Surrogate-model predictions

With surrogate HSE06, we obtain for In occupying one Al site as a nearest neighbour of Re substituting for Al in theta-Al2O3 (remark: shallow levels aren't counted) a E_C − ε(+1/0) of 2.59 eV.